a (0 2 1)-oriented orthorhombic CeSn2Se2I3 surface in Cmcm, orthorhombic was studied in ML-DFT (r2SCAN), where its IP equals 5.0 eV.